Estimated by a model fitted to DFT

Pm-3m VIr3(100) on Pm-3m NbIr3(100) by ML-estimated r2SCAN+rVV10 → work of separation (WoS) 7.8 J/m²
PdCu$_3$(100) on SrHfO$_3$(010) by ML-estimated r2SCAN+rVV10 (remark: this method failed a lab check: work of separation) → work of separation (WoS) 1.5 J/m²
Ir(110) on Ru$_7$B$_3$(10$\bar{1}$0) by ML-estimated r2SCAN+rVV10 → work of separation (WoS) 5.2 J/m²
TbTe(100) on NaI(100) by ML-estimated r2SCAN+rVV10 (remark: this method failed a lab check: work of separation) → work of separation (WoS) 0.6 J/m²
InTe(110) on Zn$_2$SnO$_4$(010) [spinel (110)] by ML-estimated r2SCAN+rVV10 (remark: this method failed a lab check: work of separation) → work of separation (WoS) 1.3 J/m²
Mg(0001) on B-terminated aluminium diboride-type ScB$_2$(0001) by ML-estimated r2SCAN+rVV10 (remark: this method has passed no lab check, and failed one on pairs that react) → interfacial cleavage energy 4.1 J/m²
HfB$_2$(0001) on Bi(01$\bar{1}$2) by ML-estimated r2SCAN+rVV10 → work of separation (WoS) 2.9 J/m²
ZrRh$_3$(100) on PtAl(110) by ML-estimated r2SCAN+rVV10 → work of separation (WoS) 3.9 J/m²
TmTl(111) on Ag(110) by ML-estimated r2SCAN+rVV10 → work of separation (WoS) 2 J/m²
NbIr(110) on TiGa$_3$(101) by ML-estimated r2SCAN+rVV10 → work of separation (WoS) 3.9 J/m²
ScSe(100) on Na$_2$Se(110) by ML-estimated r2SCAN+rVV10 (remark: this method failed a lab check: work of separation) → work of separation (WoS) 0.4 J/m²
hexagonal Co(10$\bar{1}$0) on ThN(100) by ML-estimated r2SCAN+rVV10 → work of separation (WoS) 3 J/m²